Estimated by a model fitted to DFT

surrogate r2SCAN+rVV10 run on P63/mmc Ti(10-11) on Cmcm NiB(010) finished: work of separation = 4.33 J/m2
surrogate r2SCAN+rVV10 run on interface between Hf (0001) and wurtzite-type GaN (11−20) (remark: this method failed its lab check) finished: work of separation = 3.27 J/m2
surrogate r2SCAN+rVV10 run on CuTe (001) (Pmmn)/V3Ge (111) (Pm-3n) interface finished: work of separation = 2.32 J/m2
surrogate r2SCAN+rVV10 run on I4/mmm ZrAl3(001) on F-43m TiPtSn(100) (remark: this method failed a lab check: work of separation) finished: work of separation = 2.95 J/m2
surrogate r2SCAN+rVV10 run on P-6m2 TaN(10-10) on P63/mcm Zr5Al3C(10-10) finished: work of separation = 2.73 J/m2
surrogate r2SCAN+rVV10 run on P6/mmm La10Si8O3(10-10) on Pm-3m TbHg(111) finished: work of separation = 1.99 J/m2
surrogate r2SCAN+rVV10 run on MoO2 (10-1) (P21/c)/CaCd2Sb2 (10-11) (P-3m1) interface (remark: this method failed a lab check: work of separation) finished: work of separation = 0.81 J/m2
surrogate r2SCAN+rVV10 run on MoGe2 (001) (Pnma)/NbN (10-10) (P-6m2) interface finished: work of separation = 2.52 J/m2
surrogate r2SCAN+rVV10 run on IrGe (001) (Pnma)/LaZn5 (10-10) (P6/mmm) interface finished: work of separation = 3.08 J/m2
surrogate r2SCAN+rVV10 run on TbMg (100) (Pm-3m)/PdHg (111) (P4/mmm) interface finished: work of separation = 3.24 J/m2
surrogate r2SCAN+rVV10 run on C2/m As2Te3(100) on P4/nmm PrOI(001) finished: work of separation = 0.16 J/m2
surrogate r2SCAN+rVV10 run on VRh3 (110) (Pm-3m)/LiGa (110) (Fd-3m) interface finished: work of separation = 3.39 J/m2
surrogate r2SCAN+rVV10 run on R-3m SrCN2(11-20) on Cmc21 Si2N2O(100) finished: work of separation = 1.93 J/m2
surrogate r2SCAN+rVV10 run on NbPd3 (101) (I4/mmm)/Nb5Te4 (110) (I4/m) interface finished: work of separation = 2.41 J/m2
surrogate r2SCAN+rVV10 run on Pm-3m CuAu3(100) on F-43m ZnS(100) (remark: this method failed a lab check: work of separation) finished: work of separation = 1.27 J/m2
surrogate r2SCAN+rVV10 run on MoO2 (100) (P42/mnm)/NbAs (001) (I41md) interface finished: work of separation = 3.1 J/m2
surrogate r2SCAN+rVV10 run on Al (111) (Fm-3m)/SrNiF6 (11-20) (R-3m) interface (remark: this method failed a lab check: work of separation) finished: work of separation = 3.39 J/m2
surrogate r2SCAN+rVV10 run on P-3m1 Hf2N2S(0001) on P-3m1 MgCl2(0001) finished: work of separation = 0.34 J/m2
surrogate r2SCAN+rVV10 run on RuSi (100) (P213)/Ag2BaGeS4 (001) (I-42m) interface finished: work of separation = 1.32 J/m2
surrogate r2SCAN+rVV10 run on RuO2 (100) (P42/mnm)/CaGe2O5 (100) (P-1) interface (remark: this method failed a lab check: work of separation) finished: work of separation = 1.21 J/m2
surrogate r2SCAN+rVV10 run on NbPd3 (112) (I4/mmm)/Sb2Te2Se (0001) (R-3m) interface (remark: this method failed a lab check: work of separation) finished: work of separation = 1.37 J/m2
surrogate r2SCAN+rVV10 run on Cr3C (001) (Pnma)/Lu (10-10) (P63/mmc) interface finished: work of separation = 4.05 J/m2
surrogate r2SCAN+rVV10 run on RuAl (100) (Pm-3m)/WC (10-11) (P-6m2) interface finished: work of separation = 5.84 J/m2
surrogate r2SCAN+rVV10 run on PtSi (100) (Pnma)/MnPS3 (001) (C2/m) interface (remark: this method failed a lab check: work of separation) finished: work of separation = 0.6 J/m2